Properties predicted by machine learning (not first-principles results).

* NiSnO3 (R3c): ML-r2SCAN, quasi-harmonic to first order mean linear thermal expansion coefficient at 300 K from r2SCAN 6.4 ×10⁻⁶ K⁻¹
* Sr2CuGe4B2Ru4Au (P-42m, tetragonal): ML-r2SCAN, quasi-harmonic to first order mean linear thermal expansion coefficient at 300 K from r2SCAN 10.0 ×10⁻⁶ K⁻¹
* Ca2In5Bi (Pbam, orthorhombic): ML-r2SCAN, quasi-harmonic to first order mean linear thermal expansion coefficient at 300 K from r2SCAN 21.7 ×10⁻⁶ K⁻¹
* Sr2GeO3 (P-62m, hexagonal): ML-r2SCAN, quasi-harmonic to first order mean linear thermal expansion coefficient at 300 K from r2SCAN 13.5 ×10⁻⁶ K⁻¹
* Sr4CaMg3Ag8F24 (Cm, monoclinic): ML-r2SCAN orientation-averaged linear expansion coefficient α(300 K) 18.7 ×10⁻⁶ K⁻¹
* CaGa2Si6O16 (P1, triclinic): ML-r2SCAN, quasi-harmonic to first order mean linear thermal expansion coefficient at 300 K from r2SCAN 3.6 ×10⁻⁶ K⁻¹
* Mn2FeGe (F-43m): ML-r2SCAN orientation-averaged linear expansion coefficient α(300 K) 16.4 ×10⁻⁶ K⁻¹
* MgZn4Te5 (I-4): ML-r2SCAN, quasi-harmonic to first order mean linear thermal expansion coefficient at 300 K from r2SCAN 8.1 ×10⁻⁶ K⁻¹